Approximate values from a learned model for real and hypothetical materials:

Crystal, Space group, System, Method, Remark, Result
CoFO4, P2/c, -, ML-r²SCAN, -, bulk modulus B 24 GPa
lithium scandium oxide glass (Sc/(Li+Sc) = 0.12), -, -, ML-r2SCAN+rVV10, a learned potential made the glass, formation energy -2.4 eV atom⁻¹
Al3GaSb4, P-43m, -, ML-r2SCAN+rVV10, without LO-TO splitting, highest optical phonon frequency at Γ 335 cm⁻¹
interface of PbHf0.25Ge0.75O3 with NaTa0.25Sb0.75O3 on a (001) KTa0.25Nb0.75O3 substrate, -, -, an ML model of a dielectric-dependent hybrid with spin–orbit coupling, this method failed a lab check, conduction band lineup (NaTa0.25Sb0.75O3 measured from PbHf0.25Ge0.75O3) -0.5 eV
elemental magnesium, P6/mmm, dilute limit of Ru doping, ML-r²SCAN, -, enthalpy of solution from the pure element 0.1 eV
BiPO3(0001) slab, P-3m1, from the bulk band edges, ML-r2SCAN+rVV10, -, E_vac − E_VBM 5.0 eV
SrSnO3/SrHf0.25Ti0.75O3 on SrTiO3(001), -, -, an ML model of a dielectric-dependent hybrid with spin–orbit coupling, this method failed a lab check, valence band lineup (SrSnO3 measured from SrHf0.25Ti0.75O3) -0.8 eV
Ca4Sb2O(001) slab, I4/mmm, from the bulk band edges, ML-r2SCAN+rVV10, -, E_vac − E_VBM 4.0 eV
CaMgGeO4 olivine, -, "interchange of one Ca atom and one Mg atom, charge: 0", ML-r²SCAN, -, formation energy of a pair of neighbouring anti-site defects 0.8 eV
PrZn3P3(0001) slab, P63/mmc, from the bulk band edges, ML-r²SCAN, 4f levels left out, E_vac − E_VBM 4.6 eV
Sn2O3, R-3, "Cl on O's site, in the growth that favours it most", ML-r2SCAN+rVV10 with HSE06 band edges, further charges may be stable, formation energy (EF = Eg/2) 1.6 eV
Sc4Ga3Pb4, R3, -, ML-r²SCAN, -, estimated band-gap energy 0.0 eV
"Al-La-Ba-O-N glass (cation ratio Al:La:Ba = 50:43:7, N/(N+O) = 0.32)", -, -, ML-r2SCAN+rVV10, a learned potential made the glass, Young modulus 94 GPa
CaSr4Cu2N4, P21, -, ML-r²SCAN, -, bulk modulus B 62 GPa
Ra2SrO3(001) slab, Immm, from the bulk band edges, ML-r²SCAN, -, E_vac − E_VBM 3.0 eV
SrLaON, R3m, -, ML-r²SCAN, -, ΔHf -2.2 eV atom⁻¹
Pd2AlSn2, P-3m1, -, ML-r²SCAN, -, bulk modulus B 107 GPa
Fm-3m TiN(100) on Fm-3m Ag(110), -, -, ML-r2SCAN+rVV10, this method failed a lab check, W_sep 1.3 J/m^2
Cs3RhCl6, C2/m, -, ML-r²SCAN, -, high-frequency dielectric constant ε∞ (r2SCAN) 2.9
ZnFe2GeMo9Rh5, R3m, -, ML-r²SCAN, -, shear modulus G 101 GPa
ThB4O8(010) slab, C2/c, from the bulk band edges, ML-HSE, -, E_vac − E_VBM 8.3 eV
Mn2TaSe6, C2/m, -, ML-r2SCAN+rVV10, -, ΔHf -0.7 eV atom⁻¹
amorphous P67Te19S14, -, -, ML-r2SCAN+rVV10, a learned potential made the glass, Young modulus 24 GPa
Ra2GaSbTe5, Pnma, -, ML-r2SCAN+rVV10, -, estimated band-gap energy 1.2 eV